Surrogate-model predictions

According to ML-estimated HSE06, a vacancy of O next to interstitial Hf in monoclinic HfO2 has a binding energy (attraction positive) for v_O(0) + Hf_i(+1) → v_O–Hf_i(+1) of 1.81 eV.
At the estimated HSE06 level, the Sb_Ge substitutional defect in the first coordination shell of the Ca_Ge substitutional defect in rutile GeO2 shows a binding energy with pair and constituents neutral of 3.38 eV.
At the ML-estimated HSE06 level, Ca on Al's site next to Fe on Al's site in α-Al2O3 shows a binding energy for Ca_Al(-1) + Fe_Al(-1) → Ca_Al–Fe_Al(-2) of -0.31 eV.
At the ML-estimated HSE06 level, the O monovacancy directly beside a vacancy left by a missing O atom in m-ZrO2 shows a binding energy (positive if they attract) (v_O(+1) + v_O(+1) → v_O–v_O(+2)) of -0.07 eV.
According to ML-estimated HSE06, Sb on Ga's site next to Ti on Ga's site in β-Ga2O3 [C2/m] has a binding energy (positive if they attract) (between neutral defects) of 0.02 eV.
According to surrogate HSE06, a complex of a B atom occupying a C site and F on the C site in 4H-SiC has a binding energy of the pair in charge state +2 of 1.59 eV.
At the estimated HSE06 level, the Be_C-Co_i complex in C [Fd-3m] shows a binding energy (positive if they attract) (Be_C(-1) + Co_i(+1) → Be_C–Co_i(0)) of 2.93 eV.
At the ML-estimated HSE06 level, Ni on Ga's site next to Zn on Ga's site in wurtzite GaN [P63mc] shows a binding energy (positive if they attract) (Ni_Ga(-1) + Zn_Ga(-1) → Ni_Ga–Zn_Ga(-2)) of -0.42 eV.